Provenance: each value below was estimated by a machine-learned model emulating the named method, and none was calculated or measured. Some random noise has been added.

In estimated r2SCAN, the best-site segregation energy (interface minus semiconductor interior) associated with an interstitial Cu atom placed at the ScZn (relaxed from COD 1527719)-on-Si(001) interface (remark: an idealized interface) is -1.61 eV.
If you need the interfacial dopant segregation energy for one Pd atom in an interstitial position at the interface of Mo on Ge(001) (remark: an idealized interface), estimated r2SCAN gives -1.5 eV.
Checked the estimated r2SCAN solute segregation energy (energy with the dopant at its preferred interface site less that with it in the semiconductor) for one As atom in place of a host Si atom placed at the amorphous Al2Mg2O5-on-Si(001) interface (remark: an idealized interface; a learned potential made the glass) and got about -0.63 eV.
The segregation energy (energy change on moving the dopant from inside the semiconductor to its most stable interface site) that estimated r2SCAN assigns to one B atom in place of a host Si atom at the SrSi/Si(110) interface (remark: an idealized interface) is -0.5 eV.
The short answer is that the estimated r2SCAN segregation energy per atom (most stable interface position minus a position inside the semiconductor) for an interstitial Cr atom placed at the ScRh3 (relaxed from COD 2310176)-on-Si(001) interface (remark: an idealized interface) is -1.3 eV.
With the estimated r2SCAN functional, the segregation energy (negative when the best interface site is more stable than a site inside the semiconductor) for one Cr atom in an interstitial position in the interfacial region of ZrGe2/Si(001) (remark: an idealized interface) works out to -1.7 eV.
Estimated r2SCAN puts the segregation energy (negative when the best interface site is more stable than a site inside the semiconductor) for an interstitial Ni atom at the Sc (hcp)/SiGe(110) interface (remark: an idealized interface) at -1.6 eV.
Modelling an interstitial Li atom at the interface between Sc2Pt (relaxed from COD 2106085) and Si(111) (remark: an idealized interface) with estimated r2SCAN, one finds that the interfacial segregation energy is 0.1 eV.
